According to ML-r²SCAN+rVV10 with HSE06 band edges, NbAs(001)/RbAgO(101) (remark: this method failed a lab check) has an electron barrier of 0.4 eV.
At the ML-r²SCAN+rVV10 with HSE06 band edges level, ZrNi3(0001)/rhombohedral LaAlO3(01-12) (remark: this method failed a lab check) shows an electron barrier of 2.3 eV.
At the ML-r²SCAN+rVV10 with HSE06 band edges level, Nb3S4(10-10)/KNO3(11-20) (remark: this method failed a lab check) shows an electron barrier of 1.1 eV.
According to ML-r²SCAN+rVV10 with HSE06 band edges, Nb3Pt(111)/Zn2SnO4(011) [spinel (111)], fit 2 (remark: this method failed a lab check) has an electron barrier of -0.2 eV.
At the ML-r²SCAN+rVV10 with HSE06 band edges level, Au(110)/SiC2N4(110) (remark: this method failed a lab check) shows an electron barrier of 3.3 eV.
At the ML-r²SCAN+rVV10 with HSE06 band edges level, Fm-3m VN(100) on P-31m PbSb2O6(11-20) (remark: this method failed a lab check) shows an electron barrier of 0.8 eV.
At the ML-r²SCAN+rVV10 with HSE06 band edges level, Pm-3m HfRu(110) on Fm-3m NiO(100) (remark: this method failed a lab check) shows an electron barrier of 2.3 eV.
At the ML-r²SCAN+rVV10 with HSE06 band edges level, LaNi2(110)/WS2(0001) (remark: this method failed a lab check) shows an electron barrier of 0.5 eV.